compound  space group  case  functional  remark  result
interface of Cd0.25Mg0.75S0.375Se0.3125Te0.3125 with GaSb on GaSb(110)  -  -  ML-HSE06 with spin–orbit coupling  this method failed a lab check  CBO (GaSb − Cd0.25Mg0.75S0.375Se0.3125Te0.3125) 0.0 eV
KAu2Ag3  P6/mmm  neutral K-site vacancy, K-rich  ML-r²SCAN  -  formation energy 1.9 eV
BaAu2Zn5  Immm  -  ML-r2SCAN, from the Fermi surface  -  mean intraband plasma frequency 5.3 eV
interface of Ge with ZnMgS (12.5% Zn) on In0.375Al0.625As(001)  -  -  ML-HSE06 with spin–orbit coupling  this method failed a lab check  CBO (Zn0.125Mg0.875S − Ge) 0.7 eV
PdGa4Ag8  C2/m  (119) surface  ML-BEEF-vdW, on RPBE's structures  -  energy of adsorption Ead of chlorine at the BEEF-vdW level -0.8 eV
film of Ta(110) on La2SiO5(−101)  -  -  ML-r2SCAN+rVV10 with HSE06 band edges  -  n-type Schottky barrier 2.0 eV
Li2MnF6  P-3m1  -  ML-r2SCAN+U  -  electron band mass 8 m_e
SeI2F2  I41md  (110) surface  ML-r²SCAN  -  ionization potential 6.7 eV
Ir3Ta gate on ZrO2, interfacial oxygen 2 nm⁻²  -  -  ML-r²SCAN  a learned potential made the glass  unrelaxed Wad 3.3 J m⁻²
Al6TcSi16SeO48  P1  -  ML-DD-r2SCANH with spin-orbit coupling  -  predicted bandgap 5.3 eV
CdSe(0001)–Zr2Cu interface  -  -  ML-r2SCAN with HSE06 band edges  this method failed a lab check  n-type Schottky barrier -0.5 eV
Hf4C2PS  P-6m2  -  ML-r²SCAN  -  shear modulus 132 GPa